Machine-learning estimates, not calculations

Compound & Symmetry & Case & Functional & Result \\
\hline
WS2 & P63/mmc & Mo in interstitial configuration, q = +1, bulk 2H & ML-predicted HSE06 & diffusion barrier 1.16 eV \\
GaAs & - & Fe_Ga with a neighbouring V_Ga [-2], zinc-blende & estimated r2SCAN & long-range migration barrier 1.98 eV \\
β-Ga2O3 & - & vacancy-mediated Br_O (V_O partner) with charge +1 & ML-predicted HSE06 & migration barrier 3.74 eV \\
GaP & - & Se_P bound to a nearest-neighbour P vacancy, q = +2, zinc-blende & ML-predicted HSE06 & migration barrier 2.8 eV \\